Predictions of a model fitted to DFT for possibly hypothetical materials (not calculations).

Te₀.₈₆As₀.₀₆Ge₀.₀₅Si₀.₀₃ glass by ML-r²SCAN+D3 (remark: a learned potential made the glass) -> formation energy E_f 0.11 eV atom⁻¹
Ca₄S(PS₄)₂ [P1̄] by ML-DFT (r2SCAN) -> G 16.2 GPa
CaMnNb₂Cl₁₂ [Pnma] by ML-r²SCAN+U and HSE06 -> static relative permittivity 6.6
LaRh₂ contact to BAs (001) by ML-DFT (r2SCAN) -> interfacial energy per unit area (γ_int) -0.03 J m-2
trigonal BaMg₂Bi₂ (101̄1)/tetragonal SnO₂ (110) stack by ML-r²SCAN+rVV10 with HSE06 band edges -> barrier height for holes going from BaMg₂Bi₂ to SnO₂ 3.73 eV
CaLaNiCu [Amm2] by ML-DFT (r2SCAN) -> bulk modulus 47.1 GPa
amorphous Fe72Ag20Hf8 by ML-DFT (r2SCAN) (remark: a learned potential made the glass) -> ΔEf 0.20 eV atom⁻¹
In₀.₃₁₂₅Al₀.₆₈₇₅As₀.₃₁₂₅Sb₀.₆₈₇₅/ZnTe heterojunction on a (001) GaSb substrate by ML-HSE06 + SOC (remark: this method failed a lab check) -> barrier height for electrons going from In₀.₃₁₂₅Al₀.₆₈₇₅As₀.₃₁₂₅Sb₀.₆₈₇₅ to ZnTe 0.29 eV
MgAgSbTe₃ [C2/c], lithium atom occupying a magnesium lattice site by ML-hybrid DFT (HSE06) (remark: further charges may be stable) -> charge-state transition level (0/1-) referenced to the VBM 0.00 eV
glassy Nb₀.₇Ni₀.₂₂Fe₀.₀₈ by ML-DFT (r2SCAN) (remark: a learned potential made the glass; the modulus is about 15% above a fully relaxed glass's) -> Young's modulus (Y) 115 GPa
Ti3Cr2Ge3 [P63/mcm] by ML-DFT-PBEsol -> predicted Eg 0.00 eV
SrRu₂Y₂C₄ (310) [P4̄] by ML-DFT (r2SCAN) -> E_vac − EF 3.07 eV
Rb₂MoO₄ [Fd3̄m] by ML-DFT (r2SCAN) -> predicted Eg 5.06 eV
zinc in palladium at 850 K by ML-DFT (r2SCAN) -> free energy of solute segregation to grain boundaries -0.11 eV
Zn₃CrN₄ (010) [Pmn2₁] by an ML model of the study of adsorption in HSE06+D4 (starting from r²SCAN's structures) -> ΔE_ads(CO) at the HSE06-D4 level -0.70 eV
Zn₀.₇₁P₀.₁₇Sn₀.₁₂O₁.₃₈ glass by ML-DFT (r2SCAN) (remark: a learned potential made the glass) -> dielectric constant κ (static) 11.5
amorphous Ti0.8Nb0.2O2.1 on Si by ML-r²SCAN with hybrid band edges (remark: a learned potential made the glass; this method failed a lab check) -> barrier height for electrons going from Si to Ti₀.₈Nb₀.₂O₂.₁ 0.12 eV
ZrS₃ [P2₁/m], arsenic atom occupying a sulfur lattice site by ML-DD-RSH-CAM (remark: further charges may be stable) -> charge-state transition level (1+/0) referenced to the VBM 1.26 eV
Y₄Te₃S [R3̄m] by ML-DFT (r2SCAN) -> ΔEf -1.73 eV atom⁻¹
monolayer PtTe2 on Ru(0001) by ML-r²SCAN+rVV10 with HSE06 band edges (remark: this method failed a lab check) -> n-type barrier height 1.03 eV
MgZrN₂ (101̄2) [P6₃/mmc] by ML-DFT (r2SCAN) -> ionization potential (IP) 4.31 eV
Hf₂Au contact to InP (110) by ML-DFT (r2SCAN) -> interfacial energy per unit area (γ_int) -0.11 J m-2
Pnma NaMgF3(001) on P21/c P2Se3(010), fit 2 by ML-r²SCAN+rVV10 with HSE06 band edges -> barrier height for holes going from NaMgF₃ to P₂Se₃ -4.38 eV
Fr2Cs4Cd3O6 [P1] by ML-r²SCAN+rVV10 -> G 9.3 GPa